Output of a DFT surrogate for known or invented materials (not first-principles results):

When CoAl(110) bonded to AlF3(01−12) (rhombohedral trifluoride structure) is calculated with ML-r2SCAN+rVV10 (remark: this method failed a lab check), the work of interfacial separation per unit area is 0.43 J m-2. We ran ML-r2SCAN with HSE06 band edges on a Cl atom occupying an O lattice site in BaTiO3 (R3m, no. 160) (at the allowed chemical potentials that minimize its formation energy) (remark: further charges may be stable) and found that its energy of defect formation with the Fermi level at the gap centre is 1.04 eV. We ran ML-r2SCAN+rVV10 with HSE06 band edges on Li on Mg's site in MgCdTe2 (Pmc21) (remark: further charges may be stable) and found that its E(0/−) - E_VBM is 0.28 eV. When Sr2CaPrP7 (Cmc21) is calculated with ML-DFT-r2SCAN, the bulk modulus B is 51.1 GPa.